Estimates, from a fitted model

For each compound: ML-estimated E_g [eV]; ML-estimated ΔH_f [eV/atom]; ML-estimated highest zone-center phonon frequency [cm-1]
As2BaMg2 | 1.55 -1.09 272
Lu0.95La0.05PO4 | 8.63 -3.39 1073
CsSnSb | 0.57 -0.42 165
F3Gd3O7Si2 | 7.02 -3.80 921
Cd0.89In0.11S (P6_3mc, hexagonal) | 2.46 -0.76 313
CsLi2S3 | 2.61 -1.19 534
Na1.94ZnAg0.06Ge2Se6 | 2.34 -0.70 318
Ga2MnS2Se2 | 3.02 -0.87 336
CaDy2S4 (I-42d, tetragonal) | 2.78 -2.37 338
Cu2Sn0.2Si0.8S3 | 1.96 -0.54 549
Na2Fe2B11.28Ca0.72O21 (C2/c, monoclinic) | 2.92 -2.55 1552
Y2LuCu3S6 | 2.34 -1.59 344
Mo2O5Rb (Pmmn, orthorhombic) | 0.91 -2.10 895
CsF0.08Cl0.92 | 8.03 -2.32 133
K4Se14Zr3 | 1.88 -1.15 284
P-62c BaFeBO3F2 | 2.74 -2.90 1302
Li2Ga0.16In1.84SiS6 | 3.62 -1.04 546
ClSSb | 2.27 -0.62 338
AuCl6Cs2Na | 1.98 -1.51 329
Sr0.52Eu1.48GeSe4 | 1.81 -1.49 262
Ga0.93Si0.07Se | 2.10 -0.82 394
BaGeS2.91Se0.09 | 2.87 -1.36 452
Sc2Hg3S2Br8 | 2.84 -1.19 349
Al4O15Pr6 | 5.23 -3.68 744